Throughout this document, values are a machine-learned model's estimates of what the named functional would produce, not calculations or measurements. Some random noise has been added.

The table lists the ML-estimated HSE binding energy Eb (neutral pair from neutral constituents, > 0 is attractive) for the cobalt interstitial complexed with the oxygen interstitial (Co(i)–O(i)) in diamond cubic Si as about 0.66 eV.
For the zirconium-zirconium pair (Zr<sub>Si</sub>–Zr<sub>i</sub>) in diamond cubic Si, we find the ML-estimated HSE binding energy of the complex for neutral defects (positive if bound) to be 1.3 eV.
The ML-estimated HSE value of the association energy for neutral defects (positive means attraction) for N on Si's site next to Zr on Si's site in zinc-blende SiGe (F-43m, an ordered alloy) is 0.7 eV.
Within the ML-estimated HSE approximation, the binding energy Eb (positive if bound) for neutral defects for the Se_Si-Bi_Si associate in zinc-blende SiGe (alloy in an ordered configuration) takes the value about 0.4 eV.
The ML-estimated HSE value of the binding energy (positive if they attract) (between neutral defects) for Fe on Ge's site next to interstitial Nb in zinc-blende SiGe (F-43m, an ordered alloy) is 1.84 eV.
With exchange and correlation described by ML-estimated HSE, the E_bind (neutral defects, positive if bound) for an O–Sr defect pair (O_{i}–Sr_{Si}) in silicon is 1.38 eV.
We consider substitutional titanium next to interstitial nickel in germanium, for which the ML-estimated HSE pairing energy (neutral pair from neutral constituents, positive if bound) is 1.9 eV.
